# Predictions of a model fitted to DFT for possibly hypothetical materials

We ran ML-DFT (r2SCAN) on a BaCo2S3(170) slab (Cmcm) and found that its E_surf is 0.49 J/m2.